Al₁₂Si₄H₃₉C₈ (P3̄, no. 147) was studied in ML-r²SCAN+rVV10, where its average electron effective mass equals 1.09 m_e.
Within ML-r2SCAN, Tl₂MoSe₄ (Pnnm, no. 58) is found to have an estimated band gap Eg of 0.85 eV.
Within ML-r²SCAN+rVV10, glassy BaAsSeS (atomic ratio Ba:As:Se:S = 3:10:84:3) (remark: a learned potential made the glass) is found to have a Young's modulus E of 12.7 GPa.
Within ML-r²SCAN with HSE06's shift, glassy Te₁₆.₅Ta₁₂.₈Ti₁.₉O₆₈.₈ (remark: a learned potential made the glass; this method failed a lab check) is found to have an estimated Tauc optical gap of 3.85 eV.
Within ML-r2SCAN, AlTiN (P-3m1) is found to have a bulk resistivity at room temperature of 34.9 μΩ cm.
Within ML-r²SCAN+rVV10 with HSE06 band edges, the point defect O_{Se} in Bi₄(P₂Se₆)₃ (P1̄, no. 2) (under the most favorable growth conditions for the defect) (remark: further charges may be stable) is found to have a defect formation energy E^f for a mid-gap Fermi level of 0.49 eV.
Within ML-r2SCAN, glassy Mg–Si–O–N (21.9 at.% Mg, 20.2 at.% Si, 48.6 at.% O and 9.2 at.% N) (remark: a learned potential made the glass) is found to have an estimated bandgap with tail states of 3.46 eV.
Within an ML model of a dielectric-dependent hybrid + spin-orbit coupling, PbZrO3/PbZr0.5Ti0.5O3 on SrHf0.75Sn0.25O3(001) (remark: this method failed a lab check) is found to have a CBO (PbZr₀.₅Ti₀.₅O₃ relative to PbZrO₃) of -0.23 eV.
LaSn3 on Ge(001) was studied in ML-r²SCAN with HSE06 band edges (remark: this method failed a lab check), where its φBn equals 0.33 eV.
CoSn₂/Si (110), with segregated Ga was studied in ML-r²SCAN with HSE06 band edges (remark: this method failed a lab check), where its φBn equals 0.62 eV.
monolayer WSe2 on Pt(110) was studied in ML-r²SCAN+rVV10 with HSE06 band edges (remark: this method failed a lab check), where its φBn equals 1.02 eV.
Within ML-r2SCAN, ScAs/GaN (101̄0) is found to have an interface energy E_int of 1.24 J/m^2.
the junction between GaAs₀.₉₃₇₅P₀.₀₆₂₅ and GaAs, strained to InP (001) was studied in ML-HSE06 + spin-orbit coupling (remark: this method failed a lab check), where its VBO (GaAs₀.₉₃₇₅P₀.₀₆₂₅ relative to GaAs) equals 0.00 eV.
Within ML-r2SCAN, RhSi/AlGaSb₂ (001) is found to have an interface energy E_int of 0.84 J/m^2.
Fe₆Ga₂Ge (I4/mmm, no. 139) was studied in ML-r2SCAN, where its formation energy equals -0.03 eV atom⁻¹.
Within ML-r²SCAN+rVV10, glassy Si–B–Mg–O–N (30.5 at.% Si, 6.6 at.% B, 1.5 at.% Mg, 39.3 at.% O and 22.1 at.% N) (remark: a learned potential made the glass) is found to have a gravimetric density of 2.48 g/cc.
Within ML-r2SCAN, Ca₂Si₃O₈ (P2₁/c, no. 14) (T = 300 K) is found to have an isotopically pure lattice thermal conductivity of 2.51 W/(m K).
Within ML-HSE06 + spin-orbit coupling, the junction between In₀.₅₆₂₅Al₀.₄₃₇₅As₀.₇₅Sb₀.₂₅ and In₀.₅Al₀.₅As₀.₈₇₅P₀.₁₂₅, strained to InP (001) (remark: this method failed a lab check) is found to have a VBO (In₀.₅₆₂₅Al₀.₄₃₇₅As₀.₇₅Sb₀.₂₅ relative to In₀.₅Al₀.₅As₀.₈₇₅P₀.₁₂₅) of 0.47 eV.
Within ML-r2SCAN, the (20-1) surface of Li8CdSn11At32 (C2/m) is found to have an E_surf of 0.07 J/m^2.
Within ML-r²SCAN+U, Li₅Eu₅V₃Fe₂F₃₀ (P6̄2m, no. 189) is found to have an estimated band gap Eg of 0.00 eV.
Within ML-r²SCAN+rVV10 with HSE06 band edges, the TiSe₂/1L MoS₂ junction (remark: this method failed a lab check) is found to have a φBn of 1.24 eV.
the junction between In₀.₃₇₅Al₀.₁₈₇₅Ga₀.₄₃₇₅As and Al₀.₆₂₅Ga₀.₃₇₅As₀.₅₆₂₅Sb₀.₄₃₇₅, strained to InP (001) was studied in ML-HSE06 + spin-orbit coupling (remark: this method failed a lab check), where its VBO (In₀.₃₇₅Al₀.₁₈₇₅Ga₀.₄₃₇₅As relative to Al₀.₆₂₅Ga₀.₃₇₅As₀.₅₆₂₅Sb₀.₄₃₇₅) equals -0.14 eV.
glassy Zr₁₄.₄Hf₈.₉Ti₅.₅Al₅.₅O₆₅.₈ was studied in ML-r²SCAN+rVV10 (remark: a learned potential made the glass), where its gravimetric density equals 6.08 g/cc.
Within ML-r²SCAN+rVV10, HgCd₂Se₃ (Fdd2, no. 43) is found to have an orientation-averaged linear expansion coefficient α(300 K) of 3.5 ×10⁻⁶ K⁻¹.
Within ML-r²SCAN+rVV10 with HSE06 band edges, Pnma Ru2Si(001) on P-3m1 La2O3(0001) (remark: this method failed a lab check) is found to have a φBn of 2.14 eV.
Within an ML model of a dielectric-dependent hybrid + spin-orbit coupling, the junction between LaAl₀.₅Y₀.₅O₃ and SrSnO₃, strained to NdScO₃ (001) (remark: this method failed a lab check) is found to have a CBO (SrSnO₃ relative to LaAl₀.₅Y₀.₅O₃) of -3.01 eV.
the Sn (100)/1L HfSe₂ junction was studied in ML-r²SCAN+rVV10 with HSE06 band edges (remark: this method failed a lab check), where its φBn equals 0.23 eV.
Within ML-HSE06, glassy SiAsS (atomic ratio Si:As:S = 27:13:60) (remark: a learned potential made the glass) is found to have an estimated Eg excluding tail states of 3.34 eV.
BaIn₂PdO₅ (P4/mbm, no. 127) was studied in ML-r2SCAN, where its high-frequency dielectric constant ε∞ equals 5.35.
Ba₂Co(VO₄)₂ (P1̄, no. 2) was studied in ML-r²SCAN+U and HSE06, where its static dielectric constant ε0 equals 11.1.
the Ti₃C₂Cl₂/1L MoSSe (S side down) junction was studied in ML-r²SCAN+rVV10, where its rigid work of separation equals 0.29 J/m^2.
an amorphous SiO₂/HfO₂ stack with an oxide layer whose cations are 50% praseodymium and 50% titanium was studied in ML-r2SCAN (remark: a learned potential made the glass; this method failed a lab check; the HfO2 is largely crystalline), where its shift in threshold voltage equals -0.325 V.